junction between Zn0.75Cd0.25Se0.25Te0.75 and AlGaSb (6.25% Al), pseudomorphic on InP(001) by ML-HSE06 + SOC (remark: this method failed a lab check) -> valence band offset (Zn0.75Cd0.25Se0.25Te0.75 relative to Al0.0625Ga0.9375Sb) -0.91 eV